According to ML-r2SCAN meta-GGA, largely disordered Sr3La on amorphous Al2O3 (remark: a learned potential made the glass) has a work of separation W_sep without relaxation of 3.25 J/m^2.
According to ML-r2SCAN meta-GGA, tetragonal ScMgSn4 (space group I4/mcm) has a compression modulus of 55 GPa.
According to ML-r2SCAN meta-GGA, a dilute Cu solute in hexagonal hafnium (Hf) (space group P63/mmc) has a heat of solution with respect to the pure elemental solute of 0.66 eV.
According to ML-r2SCAN+rVV10 with HSE06 band edges, Al(Sn) in orthorhombic Ag2SnSe2S (space group Cmc21) (remark: further charges may be stable) has an ε(0/-) − Ev of 0.08 eV.
At the ML model of a dielectric-dependent hybrid + spin-orbit coupling level, the BaTiO3/K0.5Na0.5Nb0.5Sb0.5O3 heterojunction (substrate: CaHfO3(001)) (remark: this method failed a lab check) shows a conduction-band edge of the second layer above that of the first layer of 0.70 eV.
According to ML-r2SCAN+rVV10, amorphous silicon aluminum phosphorus oxide (Al/(Si+Al+P) = 0.35, P/(Si+Al+P) = 0.26) (remark: a learned potential made the glass) has a formation energy relative to the pure elements of -2.87 eV per atom.
According to ML-r2SCAN meta-GGA, La3Sb2Si2 (space group Immm) has a rigidity modulus of 34.7 GPa.
At the ML-HSE06 hybrid DFT level, cubic K2SiCl6 (space group Fm-3m) shows a predicted energy gap of 4.34 eV.